| Formula | Symmetry | Case | Functional | Remark | Result |
|---|---|---|---|---|---|
| Zr9V2GaIr6 | Cmmm | (010) surface | ML-r2SCAN | - | work function 4.0 eV |
| KRbBe3Zn2F12 | P1 | - | ML-r2SCAN | - | static permittivity 5.9 |
| Ca5RhAg6 | Immm | - | ML-r2SCAN | - | estimated band gap 0.0 eV |
| Mg₆Zn₃Sn₃Sb₅As₃P₂ | C2/m | - | ML-r²SCAN, quasi-harmonic to first order | - | mean linear thermal expansion at 300 K by r2SCAN 9 10⁻⁶/K |
| Al0.3125Ga0.6875As/GaAs0.75P0.125Sb0.125 on InAs(001) | - | - | ML-HSE06 + spin-orbit coupling | this method failed a lab check | hole barrier from the first layer into the second -0.2 eV |
| La8RhPt5 | I-4 | - | ML-r2SCAN | - | bulk modulus 65 GPa |
| Ba₃SnP₃ | P2₁/c | - | ML-r²SCAN+rVV10 | without LO-TO splitting | top optical phonon 336 cm⁻¹ |
| MnFe₃Co₂Tc₆ | Pm-3n | - | ML-r2SCAN | - | mean linear thermal expansion at 300 K 8 ppm/K |